Predictions of a model fitted to DFT for materials that may not exist (not calculations)

formula	symmetry	functional	universal anisotropy index A^U
Co4NiZn5	P4/mmm	ML-r2SCAN	2.7
CsMg2Cl5	P2_1/m	ML-r2SCAN+rVV10	1.2
NbCrAs4	Cmmm	ML-r2SCAN	0.4
ordered K1.5Rb0.5Ba2Se3	Cm	ML-r2SCAN+rVV10	0.7
Ca8Pt2Au	Cm	ML-r2SCAN	0.8
Co3NiSi4	Pm	ML-r2SCAN	0.6
MnIrAsO6	P-31c	ML-r2SCAN+U	0.9
YSb2O4Cl	P42_12	ML-r2SCAN	1.0
Cs3Sn2Hg4Cl15	R-3	ML-r2SCAN+rVV10	0.5
Ca8NiNb2	C2/m	ML-r2SCAN	1.4
La26Ga28Te5Rh	C2/m	ML-r2SCAN	0.3
SrCu2Al	Pmmn	ML-r2SCAN	2.1
Hf4Nb3Mg	P4/mmm	ML-r2SCAN	0.6
ordered SrPt2Al1.5Ga0.5	P-4m2	ML-r2SCAN	4
La2NiRh2Si3	Amm2	ML-r2SCAN	0.14
Ge2Nb3Te5	Pm-3m	ML-r2SCAN	0.27
V2Ru3Ag	Pbcn	ML-r2SCAN	0.4
Ti5Mn4Pd	P4/mmm	ML-r2SCAN	0.3
Sc3IrO6	R-3	ML-r2SCAN	0.3
Mn4Rh5Zn	P4/mmm	ML-r2SCAN	0.5
P3Se4	Fd-3m	ML-r2SCAN	1.5
PbBVO5	P3_121	ML-r2SCAN	0.5
CaY2Mg11In9Ga7Cu4	Cm	ML-r2SCAN	0.20
In3S	P6322	ML-r2SCAN	0.4
Ba4Si6As7NCl2	P3m1	ML-r2SCAN	0.6
Ca4Sc8Ag3Pd	P-4	ML-r2SCAN	0.5
Y4Se3S2	C2/m	ML-r2SCAN	0.9
Sr11Mg3Al	P-1	ML-r2SCAN	0.9
Zr4PSe5	C2/m	ML-r2SCAN	0.5
Ti25Ir3Ru20Pt2	P4/mmm	ML-r2SCAN	0.18
Lu3Hf2Sc4Te4Se	Pm	ML-r2SCAN	0.5
V2Ta2Al	I4/mmm	ML-r2SCAN	0.19